Compound; Space group; System; Functional; Remark; Result
amorphous SiO2/HfO2 stack with an oxide layer whose cations are 75% tungsten and 25% scandium; -; -; ML-r2SCAN meta-GGA; "a learned potential made the glass; this method failed a lab check; the HfO2 is largely crystalline"; threshold shift -0.156 V
AlTl2Fe2CoSe9; No. 2; Co interstitial migration, ion charge: 2, path: the easiest; ML-HSE06 on a learned potential's paths; -; migration barrier 0.84 eV
amorphous Hf61Al33Ti6 oxynitride with 6% N; -; -; ML-r2SCAN with HSE06's shift; "a learned potential made the glass; this method failed a lab check"; predicted Tauc gap 4.09 eV
Ca6ON2F3; C2/m; -; ML-optB86b-vdW; -; predicted band gap 0.00 eV
BaPbF6; R-3; -; ML-r2SCAN meta-GGA; -; static dielectric constant 10.1
Fe6P3Ru3Pt12Au4; No. 186; -; ML-r2SCAN meta-GGA; -; formation energy -0.24 eV per atom
BaIrGa2 (112); No. 63; -; ML-r2SCAN meta-GGA; -; work function 3.25 eV
a-Al-Ge-In-O (cation ratio Al:Ge:In = 43:36:21); -; -; ML-r2SCAN+rVV10; a learned potential made the glass; density 4.52 g/cm³
La2O2Te; No. 139; -; ML-r2SCAN meta-GGA; without LO-TO splitting; highest zone-center phonon 429 cm⁻¹
LaAl0.75Sc0.25O3/NaTaO3 on CaTiO3(001); -; -; an ML model of a dielectric-dependent hybrid with spin–orbit coupling; this method failed a lab check; electron barrier from the first layer into the second -1.92 eV
FeRhPt2; No. 123; Rh interstitial migration, path: the easiest; ML-r2SCAN on a learned potential's paths; -; migration barrier 0.49 eV
Cs3Ho(AsO4)2 (001); No. 11; -; ML-r2SCAN meta-GGA; -; surface energy 0.30 J/m²